Estimates, from a fitted model

Table. ML-estimated atomic volume [Å³/atom].
Er₂PRu₂ = 18.36
CoSiGe = 13.84
TiMg₂NaSi₂O₈F = 11.20
Ni₂₆Sm₉As₁₂ = 15.05
EuI₃ = 39.8
Ag2CuTaTe4 = 29.2
NO9Tm3W (P3) = 12.07
Rb₂SiCl₆O₁₈ (R3̄) = 15.57
NiLuO = 13.43
HfN3F7 = 17.21
K₂As₂SnO₈ = 15.06
CdBiFeO4 = 14.07
MnH₆C₄AsO₄ = 11.00
Bi₃Ta₂La₅Cl₆O₁₄ = 16.81
Sn₃Ni₂ = 18.23
Li₃N₄Pt = 10.14
Rb₈Ge₂Sb₂Te₃Se₈ = 35.6
WVK₂PrO₈ = 16.29
CdH₄O₄Ni₂S₂ = 11.55
In₅YbSb = 26.9
SF = 19.64
H₂C₆Pd₂BrCl = 15.65
GdZn4As (P6/mmm) = 18.37
Pb₆GdK₃O₁₅ = 15.45